1. Te17H40N8O10 in C2: ML-r²SCAN+rVV10 electron band mass 1.23 m0
2. MgI2(0001)/cubic GeTe(100) heterojunction: ML-r²SCAN+rVV10 with HSE06 band edges VBO (MgI2 − GeTe) -2.51 eV
3. Sc3Nb in R-3m, (0001) facet: ML-r²SCAN work function 3.48 eV
4. Zr5Ge3/AlGaSb2(110) stack: ML-r²SCAN energy per unit interface area 0.66 J m⁻²
5. Hf0.61Al0.23Zr0.16O1.885 glass: ML-r²SCAN+rVV10 (remark: a learned potential made the glass) formation energy E_f -3.61 eV atom⁻¹
6. SiMg on amorphous ZrO2: ML-r²SCAN (remark: a learned potential made the glass; this method failed a lab check) gate electrode EWF 3.58 eV
7. Sn0.74Ga0.21La0.05O1.87 glass: ML-r²SCAN+rVV10 (remark: a learned potential made the glass) formation energy E_f -1.88 eV atom⁻¹
8. half-Heusler IrTaGe, V_Ge, under the most favorable growth conditions for the defect: ML-r²SCAN+rVV10 with HSE06 band edges (remark: further charges may be stable) defect formation energy at mid-gap 4.32 eV
9. CdTl2Te2 in P21/c: ML-DD-r²SCANH with spin-orbit coupling estimated electronic band gap 1.33 eV
10. amorphous Hf0.7P0.3O2 on GaN: ML-r²SCAN with hybrid band edges (remark: a learned potential made the glass; this method failed a lab check) CBO (Hf0.7P0.3O2 − GaN) 2.75 eV
11. Ta0.58Zr0.22Hf0.2O2.29 glass: ML-r²SCAN+rVV10 (remark: a learned potential made the glass) mass density ρm 7.60 g/cm3
12. NpRa3O6 in C2/m, Ra_Np + Np_Ra antisite pair, charge: 0: ML-r²SCAN swap energy ΔE_swap for two nearby atoms 4.94 eV
13. Ge36Nb20Se31Sr13 glass: ML-r²SCAN+rVV10 (remark: a learned potential made the glass) Young's modulus 49.6 GPa
14. Ir in P63/mmc, dilute limit of In doping: ML-r²SCAN solution energy referenced to the solute's elemental chemical potential 0.61 eV
15. IrMgGd2O6 in P21/c: ML-GGA-PBEsol E_form -2.55 eV atom⁻¹
16. Ti2Hg3O7 in Cmc21, (100) facet: ML-r²SCAN ionisation energy 6.11 eV
17. Ca2AuSb in P21/m, (100) surface: ML-r²SCAN ionisation energy 3.02 eV
18. Ti8C5(01-12)/Zn2SnO4(010) [spinel (110)] contact: ML-r²SCAN+rVV10 with HSE06 band edges (remark: this method failed a lab check) Ec − EF at the interface -0.09 eV
19. amorphous SiO2/HfO2 interface modified by an oxide layer of 50 at.% Ge and 50 at.% Yb on a cation basis: ML-r²SCAN (remark: a learned potential made the glass; this method failed a lab check; the HfO2 is largely crystalline) Vt shift -0.124 V
20. AgLaSrSeS2 in Cmcm, (001) facet, from the bulk band edges: ML-HSE ionisation energy 5.77 eV
21. BaSiTeOxNy glass (Ba:Si:Te = 49:42:9, O:N = 57:43): ML-r²SCAN+rVV10 (remark: a learned potential made the glass) Young's modulus 59 GPa
22. PdBaGe in P63/mmc: ML-r²SCAN bulk resistivity at room temperature 42.1 μΩ·cm
23. single-layer WS2/NbSe2 interface: ML-r²SCAN+rVV10 with HSE06 band edges (remark: this method failed a lab check) Ec − EF at the interface 1.75 eV
24. Ru3La in contact with a-Al2O3: ML-r²SCAN (remark: a learned potential made the glass) ideal work of separation with unrelaxed surfaces 2.02 J m⁻²
25. Sr2AuSb3 in Fmmm: ML-r²SCAN+rVV10 plasma frequency ωp 3.00 eV
26. SiLaOxNy glass (Si:La = 75:25, O:N = 27:73): ML-r²SCAN (remark: a learned potential made the glass) low-frequency dielectric constant 13.2
27. Sn4CuO9 in P321: ML-HSE E_form -1.45 eV atom⁻¹
28. SrBaTeSe in R-3m: ML-r²SCAN and r²SCAN+rVV10 low-frequency dielectric constant 10.7
29. amorphous SiO2/HfO2 with an oxide layer of 75% P and 25% Ti: ML-r²SCAN (remark: a learned potential made the glass; this method failed a lab check; the HfO2 is largely crystalline) Vt shift -0.424 V
30. Fe2NiS3O10 in Pnma: ML-r²SCAN E_form -1.35 eV atom⁻¹
31. Li2CO3(001)–Ni(111) interface: ML-r²SCAN+rVV10 with HSE06 band edges Ec − EF at the interface 4.10 eV
32. WSi2/F-terminated diamond(111) stack: ML-r²SCAN energy per unit interface area -3.27 J m⁻²